# Machine-learning estimates for materials that may not exist (not first-principles results)

[ML-r²SCAN+rVV10] Cs2K2OF2 (Fmm2): mh* = 2.64 m_0
[ML-r²SCAN] KAg2RhF6 (R-3): mh* = 14.6 m_0
[ML-r²SCAN+rVV10, without spin-orbit coupling, averaged at 300 K, over all directions] BiTaO4 (P-1): direction-averaged hole mass = 1.74 m_0
[ML-r²SCAN+rVV10] C12H12Cl4O3 (P-1): mh* = 10.2 m_0